Compound; Space group; System; Functional; Remark; Result
tungsten diphosphide (010) (Cmc21) contact on tin disulfide (0001) (P-3m1); -; -; ML-r2SCAN+rVV10 with HSE06 band edges; this method failed a lab check; electron Schottky barrier 0.36 eV
sodium(110) (Im-3m) contact on AlGa3N4(010) (Cm) [wurtzite (11-20)]; -; -; ML-r2SCAN+rVV10 with HSE06 band edges; this method failed a lab check; electron Schottky barrier 1.17 eV
Si0.5Ge0.5/Al0.25Ga0.75P heterojunction, strained to AlAs (001); -; -; ML-HSE06+SOC; this method failed a lab check; valence band discontinuity ΔEv (positive if higher in Si0.5Ge0.5) 0.62 eV
Zn2Mg4Ca; I4/mmm; (001)-oriented surface; ML-r2SCAN meta-GGA; -; work function 3.35 eV